Machine-learning estimates, not calculations

When α-V3S(110) on NaCl-type ThGe(100) is calculated with ML-r2SCAN+rVV10, the work of separation is 2.36 J m⁻². When P21212 Pd7Se4(110) on R-3m KLaTe2(10-14) is calculated with ML-r2SCAN+rVV10 (remark: this method failed a lab check: work of separation), the work of separation is 1.08 J m⁻². When Pnma Ni2Si(001) on R-3 ZnSnF6(01-12) is calculated with ML-r2SCAN+rVV10 (remark: this method failed a lab check: work of separation), the work of separation is 0.68 J m⁻². When hexagonal WC(11-20) on pyroxene-type BiGaO3(100) is calculated with ML-r2SCAN+rVV10 (remark: this method failed a lab check: work of separation), the work of separation is 2.74 J m⁻². We ran ML-r2SCAN+rVV10 on cubic AlAs(111)A on rhombohedral TlBiTe2(0001) and found that its work of separation is 0.42 J m⁻². We ran ML-r2SCAN+rVV10 on P63/mmc Hf2S(10-12) on P6222 NbGe2(0001) and found that its work of separation is 3.39 J m⁻². We ran ML-r2SCAN+rVV10 on monoclinic MgGeO3(110) on orthorhombic CoAsS(010) and found that its work of separation is 0.42 J m⁻². We ran ML-r2SCAN+rVV10 on tetragonal WSi2(110) on SiO2(100) (P43212) (remark: this method failed a lab check: work of separation) and found that its work of separation is 2.76 J m⁻². We ran ML-r2SCAN+rVV10 on orthorhombic Nb3B4(101) on fcc Ag(100) and found that its work of separation is 2.44 J m⁻². When orthorhombic BaB2Se6(001) on half-Heusler TmNiSb(110) is calculated with ML-r2SCAN+rVV10, the work of separation is 1.14 J m⁻². We ran ML-r2SCAN+rVV10 on P63/mmc Nb2AlC(0001) on Cccm SrGa2Te4(010) (remark: this method failed a lab check: work of separation) and found that its work of separation is 1.46 J m⁻². When orthorhombic CaAg(010) on fcc Pd(111) is calculated with ML-r2SCAN+rVV10, the work of separation is 2.97 J m⁻². We ran ML-r2SCAN+rVV10 on δ-Ni2Si(001) on cubic LaSn3(100) and found that its work of separation is 2.56 J m⁻². We ran ML-r2SCAN+rVV10 on hexagonal Ti2InN(0001) on C15 ZrW2(110) and found that its work of separation is 4.45 J m⁻². When F-43m BeS(110) on I4/mmm Sr4P2O(001) is calculated with ML-r2SCAN+rVV10, the work of separation is 0.95 J m⁻². When R-3m PdCoO2(01-12) on C2/c LaNbO4(22-1) is calculated with ML-r2SCAN+rVV10 (remark: this method failed a lab check: work of separation), the work of separation is 1.28 J m⁻². We ran ML-r2SCAN+rVV10 on fcc Co(100) on tetragonal TeO2(100) (remark: this method failed a lab check: work of separation) and found that its work of separation is 1.14 J m⁻². When delafossite PtCoO2(0001) on tetragonal Ta2Si(112) is calculated with ML-r2SCAN+rVV10, the work of separation is 6.65 J m⁻². When Ce(111) on Sc2Si2O7(110) (thortveitite structure) is calculated with ML-r2SCAN+rVV10 (remark: this method failed a lab check: a work of adhesion's change between two substrates), the work of separation is 1.3 J m⁻². We ran ML-r2SCAN+rVV10 on P-6m2 NbN(10-11) on Pnma PdGe(011) and found that its work of separation is 2.77 J m⁻². When Fm-3m NdTe(100) on I-42m Cu2CdSiTe4(001) is calculated with ML-r2SCAN+rVV10 (remark: this method failed a lab check: work of separation), the work of separation is 0.89 J m⁻². When Pm-3m HfIr3(110) on P63/m PrBr3(10-11) is calculated with ML-r2SCAN+rVV10 (remark: this method failed a lab check: work of separation), the work of separation is 1.16 J m⁻². We ran ML-r2SCAN+rVV10 on tetragonal Bi2O2Te(101) on TiO2(110) (P42/mnm) and found that its work of separation is 0.49 J m⁻². We ran ML-r2SCAN+rVV10 on cubic PtAl(111) on rhombohedral ZrCl2(0001) (remark: this method failed a lab check: work of separation) and found that its work of separation is 0.37 J m⁻².